Surrogate-model predictions for possibly hypothetical materials (not simulated directly)

1L PbI2/Ga (010) was studied in ML-r2SCAN+rVV10 with HSE06 band edges (remark: this method failed a lab check), where its barrier height Φ_Bn equals -0.01 eV.
The (201) surface of Ti6TlGa (space group Pm-3) was studied in ML-GGA-PBEsol, where its WF equals 4.02 eV.
Within ML-HSE06, TmGeO3Cl (space group No. 12) (remark: 4f levels left out) is found to have an estimated energy gap of 5.81 eV.
amorphous hafnium niobium oxide (Hf0.58Nb0.42O2.21) was studied in ML-r2SCAN+rVV10 (remark: a learned potential made the glass), where its modulus of elasticity equals 113 GPa.
Within ML-r²SCAN, the interface between VB and ZnO (000-1) is found to have an interfacial energy σ of 0.01 J/m^2.
Ca3V2O9 (space group No. 11) was studied in ML-r2SCAN+U, where its shear modulus of elasticity equals 28.8 GPa.
Within ML-HSE06, PbHo2Te4(021) surface (space group No. 62) (from the bulk band edges) (remark: 4f levels left out) is found to have a VBM depth below vacuum of 5.52 eV.
K2Ag2US4 (space group C2/m) was studied in ML-HSE06, where its high-frequency dielectric constant equals 5.02.